Approximate values from a learned model for materials that may not exist

Task: estimate the ML-DFT (r2SCAN) result for Na2InAlS4 [I-4].
Answer: transverse sound speed 2.09 km/s

Task: estimate the ML-DFT (r2SCAN) result for NbYCTe [P63mc, hexagonal].
Answer: reflectance (633 nm) 42.8 %